Surrogate-model predictions

When the +2 state of the C_O-V_O pair in BeO in P63mc (wurtzite) is calculated with ML-predicted HSE06, the kinetic barrier to long-range diffusion is 2.76 eV.

When Fe atom at an interstitial site [0] in α-quartz SiO2 is calculated with ML-r2SCAN, the diffusion barrier is 0.28 eV.

We ran ML-estimated HSE06 on P on N's site next to Sn on Ga's site in wurtzite GaN and found that its binding energy when E_F lies at the conduction band's bottom is -0.06 eV.

We ran ML-HSE06 on W on Si moving with a neighbouring V_Si, q = +1 in SiC in P63mc (4H) and found that its hopping barrier for long-range diffusion is 5.74 eV.

When the 1NN complex of the H interstitial with As occupying one Hf site in monoclinic HfO2 in P21/c is calculated with ML-predicted HSE06 (remark: shallow levels aren't counted), the thermodynamic charge transition level (0/-2) from the valence band is 4.17 eV.

When the nearest-neighbour pair of the C-on-O substitution and one Be atom in place of a host In atom in cubic In2O3 is calculated with ML-estimated HSE06 (remark: shallow levels aren't counted), the transition level above valence band (+5/+3) is 1.94 eV.

When Hf at a site normally held by Ge and the Sb_Ge substitutional defect on neighbouring sites in germanium is calculated with estimated HSE06, the binding energy for E_F pinned at mid-gap is 0.13 eV.

When a complex of the O interstitial and Al substituting for Ga at nearest-neighbour separation in zinc-blende GaAs is calculated with ML-predicted HSE06, the charge-conserving binding energy for Al_Ga(0) + O_i(0) → Al_Ga–O_i(0) is 0.31 eV.

When Sc on the Ga site paired with a Si_Ga substitution in cubic GaP is calculated with ML-HSE06, the binding energy (positive if they attract) (Fermi level at the valence band's top) is 0.05 eV.

We ran ML-predicted HSE06 on the 1NN complex of one Y atom in place of a host W atom with interstitial Na in bulk 2H-WS2 and found that its fixed-charge binding energy for Y_W(-2) + Na_i(+1) → Y_W–Na_i(-1) is 0.96 eV.

When Zn substituting for Al beside substitutional Ta on the Al sublattice in alpha-Al2O3 in R-3c is calculated with ML-HSE06, the binding energy with the Fermi level at the valence band's top is -0.33 eV.

When Sb on Ga's site next to Zr on Ga's site in beta-Ga2O3 is calculated with ML-estimated HSE06 (remark: shallow levels aren't counted), the transition level above valence band (+3/+1) is 2.98 eV.

We ran ML-predicted r2SCAN on interstitial manganese diffusion in ZrO2 in P21/c (monoclinic, charge 0) and found that its kinetic barrier to long-range diffusion is 2.49 eV.

When Au on the Si site next to an extra, interstitial K atom in diamond cubic Si in Fd-3m is calculated with estimated HSE06, the binding energy of the pair in charge state -1 is 1.02 eV.

When an empty Zn lattice site next to interstitial Li in wurtzite ZnO is calculated with estimated HSE06 (remark: shallow levels aren't counted), the 0/-1 level relative to the VBM is 0.41 eV.

When As in place of one Hf atom next to a missing O atom in HfZrO4 in Pc (an ordered alloy) is calculated with ML-estimated HSE06, the E_B (neutral) is 2.15 eV.

When S on O's site next to Ta on Y's site in cubic Y2O3 is calculated with ML-predicted HSE06 (remark: shallow levels aren't counted), the energy of the -1/-2 transition above the valence band top is 5.46 eV.

We ran ML-HSE06 on the Mg_C-Fe_i complex in diamond and found that its neutral-state association energy is 5.96 eV.